Values estimated by a neural network (not first-principles results)

1. Ba₀.₅Pb₀.₅Hf₀.₅Sn₀.₅O₃/KTaO₃ heterojunction, coherently strained to (001)-oriented NaNbO₃: an ML model of a dielectric-dependent hybrid + spin-orbit coupling (remark: this method failed a lab check) electron barrier from the first layer into the second -1.07 eV
2. LiRh2Sb (Fm-3m), (100) surface: ML-r2SCAN meta-GGA surface energy 1.52 J/m²
3. SrO(310) surface (#221): ML-r2SCAN+rVV10 surface energy 0.78 J/m²
4. K₄Cd₂SnGe₃Ru₂Pb (#167): ML-r2SCAN meta-GGA formation energy -0.18 eV per atom
5. hexagonal MoS₂(0001)/tetragonal BaHfN₂(001), lattice match 2: ML-r2SCAN+rVV10 (remark: this method failed a lab check) work of separation 0.60 J/m²
6. Ti₃Zn₂Al₂ (#139): ML-r2SCAN meta-GGA shear modulus 67 GPa
7. In₂Te₂S (#109): ML-r2SCAN and r2SCAN+rVV10 electronic permittivity 5.90
8. Ta2CuZn3 (P63/mmc), (11-20) surface: an ML model of the study of adsorption in HSE06 (starting from r2SCAN's structures) adsorption energy of H by HSE06 -0.99 eV
9. Bi₂MnO₄ (#44): ML-HSE06 hybrid DFT electronic permittivity 5.36
10. SrMg₂ZnSi(001) surface (#107): ML-r2SCAN meta-GGA adsorption energy of NH3 by r2SCAN -0.75 eV
11. Tl₅RaTiVS₈(001) surface (#18): ML-r2SCAN+rVV10 ionization potential 5.52 eV
12. ZnO(000-1) covered by Nb₃Rh: ML-r2SCAN meta-GGA interface energy -1.35 J/m²
13. CuTaO₃ (#148): ML-r2SCAN meta-GGA estimated band gap 1.68 eV
14. CaTa₂C₃(0001) surface (#164): ML-r2SCAN+rVV10 surface energy 1.95 J/m²
15. HfC (#225): ML-DFT (PBEsol) estimated band gap 0.00 eV
16. VN(100)–1L MoSe₂ interface: ML-r2SCAN+rVV10 unrelaxed work of separation 0.61 J/m²